We used a machine-learned model to estimate what the named method would give for every value below; these are not calculations or measurements. Some random noise has been added.

We report the estimated HSE06 complex binding energy (sum of the two neutral formation energies minus that of the neutral pair) for zinc-blende GaSb with an interstitial Nb atom sitting right next to W at an interstitial site as 1.6 eV.
According to estimated HSE06, the binding energy (drop in energy from two distant neutral defects to one neutral pair) for the nearest-neighbour pair of Pd on the Sn sublattice and Li at a site normally held by Sn in rutile SnO2 equals about 0.8 eV.
Our estimated HSE06 estimate of the binding energy (neutral pair relative to its separate neutral parts, positive if bound) for a complex of the Fe_In substitutional defect and Bi at a site normally held by P at nearest-neighbour separation in zinc-blende InP is 0.4 eV.
The entry for a single F interstitial and a single Ta atom replacing Cu in adjacent positions in the cuprite Cu2O lattice records the estimated HSE06 association energy (energy released on pairing, with all species neutral) as 2.7 eV.
The neutral-pair binding energy obtained with estimated HSE06 for substitutional Nb on the Si site in the first coordination shell of the F_i defect in 3C-SiC is 2.84 eV.
For the nearest-neighbour configuration of a single Ni interstitial and substitutional As on the S site in WS2 (P63/mmc), estimated HSE06 gives the defect-pair binding energy (all species neutral, positive for attraction) as 1.48 eV.
The estimated HSE06 number for the defect binding energy (pair and separate parts all uncharged, positive means bound) of a single As atom replacing O immediately neighbouring the Ca-on-Sc substitution in bixbyite Sc2O3 is 1.26 eV.
For a system consisting of an extra Cr atom between lattice sites adjacent to interstitial B in zircon, ZrSiO4, the estimated HSE06 pairing energy (isolated neutral defects minus neutral pair, positive if bound) is about 1.1 eV.
